At the ML-r²SCAN level, Na5Sm4Si4O16H in I-4 (remark: without LO-TO splitting) shows a top zone-centre optical mode of 1300 cm^-1.
According to ML-r²SCAN, the (10-1) surface of CuPd in P21/c has a work function Φ of 4.87 eV.
According to ML-r²SCAN+rVV10, the As–Sb exchange defect in trigonal In2Bi2Sb3As in P3m1 (charge: 0) has a site-exchange energy for two neighboring atoms of -0.15 eV.
At the ML-r²SCAN+rVV10 with HSE06 band edges level, 1L-PtS2 on a Fe(100) electrode (remark: this method failed a lab check) shows a barrier height ΦBn of 1.48 eV.
According to ML-r²SCAN, monoclinic Mn3Au5CuPb in C2/m has an estimated E_gap of 0.00 eV.
According to an ML model of a dielectric-dependent hybrid+SOC, β-AlGaO3/β-Al0.75In0.5Ga0.75O3 on β-Al0.5In0.25Ga1.25O3(010) (remark: this method failed a lab check) has a valence band offset of β-AlGaO3 with respect to β-Al0.75In0.5Ga0.75O3 of -0.04 eV.
According to ML-r²SCAN with HSE06 band edges, F vacancy in Sr3H5F in Cmcm (remark: further charges may be stable) has an ε(+1/0) − Ev of 2.47 eV.
At the ML-r²SCAN+D3 level, amorphous Si15Ge13Te72 (remark: a learned potential made the glass) shows an estimated electronic band gap ignoring tail states of 1.06 eV.
At the ML-HSE06+SOC level, the junction between Ga0.4375In0.5625P and AlSb0.375As0.625 grown on InP(001) (remark: this method failed a lab check) shows a valence band offset of In0.5625Ga0.4375P with respect to AlAs0.625Sb0.375 of -0.20 eV.
At the ML-HSE level, tetragonal Hf2Nb6Pb15O40 in I-4 shows an estimated E_gap of 1.20 eV.
According to ML-r²SCAN, monoclinic KSnBr2F in P2_1/m has a hole effective mass of 1.53 m0.
According to ML-r²SCAN, monoclinic Ca8Ga2Hf in C2/m has a compression modulus of 26.4 GPa.
According to ML-r²SCAN+rVV10, triclinic Rb2NbSe3 in P-1 has a formation energy per atom of -1.26 eV atom⁻¹.
At the ML-r²SCAN+rVV10 level, non-crystalline La20Pb17.4Hf5.1O57.5 (remark: a learned potential made the glass) shows a Young's modulus E of 54 GPa.
At the ML-r²SCAN+rVV10 level, the (110) face of orthorhombic MnRe7H32 in Cmc2_1 (from the bulk band edges) shows an ionization energy of 5.21 eV.
According to ML-r²SCAN+U+rVV10, orthorhombic Tl2InBr4 in Fmm2 has a formation energy per atom of -0.87 eV atom⁻¹.